README: all listed values are machine-learned estimates of what the stated method would give and should not be cited as calculations or measurements. Some random noise has been added.

For a W$_{Si}$-Fe$_{i}$ pair in zinc-blende SiGe (ordered alloy phase), the binding energy (positive if they attract) (between neutral defects) expected from surrogate HSE06 is 2.10 eV.
For the Eb (neutral pair from neutral constituents, positive if bound) for S(Si)-Al(i) in zinc blende SiGe (F-43m, #216, an ordered alloy), the surrogate HSE06 value is 2.55 eV.
For the dopant-decorated vacancy Sn2V in diamond-cubic germanium with Fe at an interstitial site attached (remark: all defects neutral), the incremental interstitial binding energy at the surrogate HSE06 level of theory is 2.3 eV.
The surrogate HSE06 functional places the complex binding energy for neutral pair from neutral constituents (positive if bound) for germanium-site tin paired with interstitial manganese in zinc-blende Si₀.₅Ge₀.₅ (an ordered alloy) at 0.72 eV.
The binding energy of the complex (neutral defects, positive means attraction) that surrogate HSE06 assigns to the Al-In pair (Al_Si–In_Si) in diamond cubic Si (Fd-3m, no. 227) is 0.3 eV.
Within the surrogate HSE06 approximation, the stepwise interstitial binding energy for a single Sc interstitial attached to a vacancy with one Sn on neighbouring lattice sites in diamond cubic Si (remark: all defects neutral) takes the value 2.7 eV.
[surrogate HSE06] The Eb for neutral defects (positive if bound) for a pair made of a La atom occupying a Ge lattice site and a Ru interstitial defect in zinc-blende Si0.5Ge0.5 (an ordered alloy) is 2.6 eV.
With surrogate HSE06, the complex binding energy for neutral defects (positive if bound) for a v<sub>Si</sub>-Be<sub>Si</sub> pair in diamond cubic Si (#227) is about 1.80 eV.
The entry for the Sc$_{\mathrm{i}}$–Sr$_{\mathrm{Si}}$ complex in Si (elemental silicon) records the surrogate HSE06 binding energy (isolated defects minus complex) for neutral pair from neutral constituents as 2.8 eV.
For In on Si's site next to Re on Si's site in diamond cubic Si (Fd-3m), the surrogate HSE06 binding energy (positive if they attract) (between neutral defects) is -0.1 eV.
Property: association energy for neutral pair from neutral constituents (positive if bound); system: the cobalt–gallium complex (CoGe–GaGe) in diamond-cubic Ge; surrogate HSE06 value: 0.4 eV.
Applied to a substitutional bismuth atom neighboring a substitutional aluminum atom in silicon-I, surrogate HSE06 gives the pairing energy (energy released on pairing) for neutral defects as 1.9 eV.
The surrogate HSE06 incremental interstitial binding energy for an interstitial W atom added to the vacancy-centred Se4V cluster in diamond-cubic Ge (Fd-3m) (remark: all defects neutral) is about 1.65 eV.
If you need the pair binding energy for neutral pair from neutral constituents (isolated defects minus complex) for the P-Cd pair (P_Ge–Cd_Ge) in zinc-blende Si0.5Ge0.5 (modeled as an ordered alloy), surrogate HSE06 gives 1.60 eV.
